# Predictions of a model fitted to DFT (not simulated directly)

ML-r2SCAN+rVV10 gives glassy AlSiN (atomic ratio Al:Si:N = 28:35:37, 2.561 g/cm3) (remark: a learned potential made the glass) a formation energy per atom of -1.04 eV per atom.

ML-r2SCAN+rVV10 gives glassy TaGeAs (atomic ratio Ta:Ge:As = 45:27:28) (remark: a learned potential made the glass) a formation energy per atom of -0.18 eV per atom.

ML-r2SCAN+rVV10 predicts that glassy NaSiTeS (atomic ratio Na:Si:Te:S = 15:21:55:9) (remark: a learned potential made the glass) has a formation energy per atom of -0.19 eV per atom.

ML-r2SCAN+rVV10 predicts that amorphous Zr41La28Co26Ta5 oxide (remark: a learned potential made the glass) has a formation energy per atom of -3.31 eV per atom.

ML-r2SCAN meta-GGA gives amorphous Fe70B23Ge7 (remark: a learned potential made the glass) a formation energy per atom of 0.01 eV per atom.

ML-r2SCAN+rVV10 gives glassy Ti₂₀.₁Bi₇.₈Ga₅.₆Ta₁.₈O₆₄.₇ (remark: a learned potential made the glass) a formation energy per atom of -2.74 eV per atom.

ML-r2SCAN+rVV10 gives glassy GaAsTe (atomic ratio Ga:As:Te = 18:43:39) (remark: a learned potential made the glass) a formation energy per atom of -0.06 eV per atom.

ML-r2SCAN+rVV10 predicts that glassy Al₁₉.₃Si₁₄.₈B₃O₆₃ (remark: a learned potential made the glass) has a formation energy per atom of -3.02 eV per atom.

ML-r2SCAN+rVV10 predicts that amorphous Zn46In39Sn15 oxide (remark: a learned potential made the glass) has a formation energy per atom of -1.68 eV per atom.

ML-r2SCAN meta-GGA predicts that melt-quenched amorphous AlHfB (atomic ratio Al:Hf:B = 74:6:20) (remark: a learned potential made the glass) has a formation energy per atom of 0.04 eV per atom.

ML-r2SCAN+rVV10 gives glassy SiCN:H (39 at.% Si, 24 at.% C, 28 at.% N and 9 at.% H, 2.539 g/cm3) (remark: a learned potential made the glass) a formation energy per atom of -0.38 eV per atom.

ML-r2SCAN+rVV10 predicts that amorphous Sb46Si12Te42 (remark: a learned potential made the glass) has a formation energy per atom of 0.06 eV per atom.

ML-r2SCAN+rVV10 gives glassy Ge₁₆.₁Al₁₃.₅Si₈.₈O₄₄.₃N₁₇.₂ (remark: a learned potential made the glass) a formation energy per atom of -1.99 eV per atom.

ML-r2SCAN+rVV10 predicts that amorphous Al47Hf33Y20 oxide (remark: a learned potential made the glass) has a formation energy per atom of -3.55 eV per atom.

ML-r2SCAN+rVV10 predicts that glassy Si₂₉.₄W₂.₉O₆₇.₆ (remark: a learned potential made the glass) has a formation energy per atom of -2.89 eV per atom.

ML-r2SCAN+rVV10 gives glassy Mg₂₁Si₁₉.₄O₅₉.₇ (remark: a learned potential made the glass) a formation energy per atom of -3.00 eV per atom.

ML-r2SCAN+rVV10 predicts that glassy GaGeTe (atomic ratio Ga:Ge:Te = 37:8:55) (remark: a learned potential made the glass) has a formation energy per atom of -0.23 eV per atom.

ML-r2SCAN+rVV10 gives glassy TaSiTeSe (atomic ratio Ta:Si:Te:Se = 20:30:18:32) (remark: a learned potential made the glass) a formation energy per atom of -0.35 eV per atom.

ML-r2SCAN+rVV10 predicts that glassy Ga₁₄.₉Al₁₄.₅Zn₁₃.₂O₅₇.₄ (remark: a learned potential made the glass) has a formation energy per atom of -2.32 eV per atom.

ML-r2SCAN+rVV10 gives amorphous W58B34Al8 oxide (remark: a learned potential made the glass) a formation energy per atom of -2.34 eV per atom.

ML-r2SCAN+rVV10 gives amorphous P17Se83 (remark: a learned potential made the glass) a formation energy per atom of 0.06 eV per atom.

ML-r2SCAN+rVV10 predicts that amorphous Sb2Te88S10 (remark: a learned potential made the glass) has a formation energy per atom of 0.12 eV per atom.

ML-r2SCAN+rVV10 predicts that amorphous Al52Si29Mo19 oxynitride with 44% N (remark: a learned potential made the glass) has a formation energy per atom of -2.13 eV per atom.

ML-r2SCAN+rVV10 predicts that glassy In₂₂.₆Hf₆.₁W₃.₆Ge₃.₆O₆₄.₁ (remark: a learned potential made the glass) has a formation energy per atom of -2.19 eV per atom.